Surrogate-model predictions

BeO (P63mc), Br migration by the vacancy mechanism, wurtzite, on O's site, paired with a vacancy of O, charge +3 by surrogate r2SCAN -> migration energy 4.01 eV
monoclinic ZrO2, first-neighbour pair formed by interstitial Be and Cl occupying one O site by ML-HSE06 -> binding energy of the neutral pair 0.39 eV
4H-SiC, Cl_i-F_i pair by ML-predicted HSE06 (remark: shallow levels aren't counted) -> ε(0/-2) above the valence band maximum 2.88 eV
TiO2, Re(Ti) diffusing via V(Ti), q = -1, anatase by surrogate r2SCAN -> diffusion barrier 2.78 eV
Si2N2O, C_N bound to a nearest-neighbour N vacancy, q = +2, orthorhombic by estimated r2SCAN -> migration barrier 3.67 eV
low quartz (SiO2), single Na interstitial in the first coordination shell of Be occupying one Si site by ML-HSE06 -> E_B (neutral) 7.16 eV
hexagonal BN, nearest-neighbour configuration of C on the N sublattice and Sr at a site normally held by B by surrogate HSE06 -> stabilization energy of the pair in C_N(+1) + Sr_B(+1) → C_N–Sr_B(+2) 2.07 eV
zincite (ZnO), P occupying one Zn site paired with a single Ta atom replacing Zn at nearest-neighbour distance by surrogate HSE06 (remark: shallow levels aren't counted) -> (+4/+3) level measured from the valence band maximum 1.28 eV
zinc-blende GaP (F-43m), Ta_Ga-Te_P complex by ML-estimated HSE06 (remark: shallow levels aren't counted) -> transition level for +3/+2 relative to the VBM 0.22 eV
Au, Au-site Ge with an adjacent Au vacancy, fcc by estimated r2SCAN -> migration barrier 0.29 eV
zircon, ZrSiO4, +3 state of Ti atom at an interstitial site by surrogate r2SCAN -> diffusion barrier 0.55 eV
wurtzite GaN (P63mc), Hf substituting for Ga and the N monovacancy on neighbouring sites by estimated HSE06 (remark: shallow levels aren't counted) -> ε(+1/0) above the valence band maximum 2.41 eV